Crystal & Functional & Contact potential [eV] \\
\hline
tetragonal Nb3Si (100)/A15 Nb3Au (100) stack & ML-r²SCAN+rVV10 & -0.43 \\